Properties predicted by machine learning for materials that may not exist (not simulated directly).

Mg2Ga3CrS8 (space group No. 166) by ML-DFT (r2SCAN) → valence-band hole effective mass 1.81 m₀
Li8MnZn7Te16 (space group No. 82) by ML-HSEsol → E_form -0.68 eV per atom
(20-21)-oriented KTiCa2Si6N12 surface (space group No. 189) by an ML model of the study of adsorption in HSE06 (starting from r2SCAN's structures) → E_ads(O) from HSE06 0.23 eV
K3Zn2F7 (space group I4/mmm), Li on Zn's site by ML-r2SCAN with HSE06 band edges (remark: further charges may be stable) → charge-state transition level (−1/0) referenced to the VBM 1.48 eV
(100)-oriented SrAl2Si2C4 surface (space group No. 83) by ML-DFT (r2SCAN) → surface energy σ 1.56 J/m²
Bi4GeSe7 (space group P-3m1), (10-11) surface by ML-r2SCAN+D4 → surface energy σ 0.40 J/m²
(112)-oriented MgRu2Ge2 surface (space group No. 139) by ML-DFT (PBEsol) → E_vac − E_F 4.69 eV
Li3TmSb2 (space group P-3m1), Li and Tm on each other's sites, charge: 0 by ML-DFT (r2SCAN) → total energy change on exchanging the positions of two nearby atoms 1.48 eV